Ta₂Bi₂O (421) surface (space group P4/mmm) by ML-RPBE -> adsorption energy of N by RPBE -1.04 eV
CaBi₂Te₄ (0001) surface (space group R-3m) by ML-r2SCAN -> adsorption energy of CO by r2SCAN -0.15 eV
Pd3Te4 (space group R-3m), (0001) surface by ML-RPBE -> adsorption energy of CO by RPBE 0.02 eV
Ba₂Ag₄Sb₃As (001) surface (space group P-4m2) by ML-RPBE -> adsorption energy of S by RPBE -0.69 eV
NbPdB (space group Cmcm), (010) surface by ML-r2SCAN -> adsorption energy of NH3 by r2SCAN -0.90 eV
Pr3RhO7 (space group Cmcm), (001) surface by an ML model of the study of adsorption in HSE06+D4 (starting from r2SCAN's structures) -> adsorption energy of O by HSE06+D4 2.55 eV
La₂Pd₅Ni₁₂ (10-11) surface (space group R-3m) by an ML model of the study of adsorption in HSE06 (starting from r2SCAN's structures) -> adsorption energy of O by HSE06 -0.65 eV
Ca₄La₁₂Mn₂Ni₁₇Sn₂₉Sb₄ (021) surface (space group Pmmm) by ML-r2SCAN -> adsorption energy of H2O by r2SCAN -0.88 eV
Zn2TiGeN4 (space group Pmn21), (010) surface by an ML model of the study of adsorption in HSE06+D4 (starting from r2SCAN+rVV10's structures) -> adsorption energy of O by HSE06+D4 2.49 eV
LiNpCl5 (space group C2/c), (13-3) surface by an ML model of the study of adsorption in HSE06+D4 (starting from r2SCAN+rVV10's structures) -> adsorption energy of CO by HSE06+D4 -0.29 eV
ZrTaO₄ (11-1) surface (space group P2₁/c) by ML-RPBE -> adsorption energy of H by RPBE -0.37 eV
Ho₃MgBi₅ (0001) surface (space group P6₃/mcm) by ML-RPBE -> adsorption energy of N by RPBE -0.09 eV
Dy3Ag3Si8 (space group Immm), (010) surface by ML-BEEF-vdW, on RPBE's structures -> adsorption energy of H by BEEF-vdW -0.14 eV
Y₂Co₂Ga₃ (001) surface (space group C2/m) by ML-RPBE -> adsorption energy of H by RPBE -0.59 eV
CaPd₁₀Cu₁₈Zn₃ (111) surface (space group P4/mmm) by ML-RPBE -> adsorption energy of OH by RPBE -0.34 eV
Ba4InSb3Te (space group P-1), (111) surface by ML-RPBE -> adsorption energy of OH by RPBE -0.60 eV
LaZn5Ni2 (space group Immm), (110) surface by an ML model of the study of adsorption in HSE06 (starting from r2SCAN+rVV10's structures) -> adsorption energy of CO by HSE06 -1.55 eV
PtPb (10-10) surface (space group P6/mmm) by an ML model of the study of adsorption in HSE06+D4 (starting from r2SCAN+rVV10's structures) -> adsorption energy of S by HSE06+D4 -0.75 eV
Pt₅Ni₄ (301) surface (space group I4/mmm) by ML-r2SCAN -> adsorption energy of H by r2SCAN -0.56 eV
Sc2CoGa6 (space group Amm2), (010) surface by an ML model of the study of adsorption in HSE06 (starting from r2SCAN's structures) -> adsorption energy of H by HSE06 -0.41 eV
TaTi₅Ni₃Pd₃ (123) surface (space group Immm) by ML-RPBE -> adsorption energy of C by RPBE 0.89 eV
Zr₆Ti₃Si₃Ge₄ (021) surface (space group C2/c) by ML-RPBE -> adsorption energy of N by RPBE -2.13 eV
RbSnAs (0001) surface (space group P6₃mc) by an ML model of the study of adsorption in HSE06+D4 (starting from r2SCAN+rVV10's structures) -> adsorption energy of S by HSE06+D4 -0.98 eV
Sm₃Au₆Ga₂ (110) surface (space group Im-3m) by an ML model of the study of adsorption in HSE06 (starting from r2SCAN's structures) -> adsorption energy of N by HSE06 -0.92 eV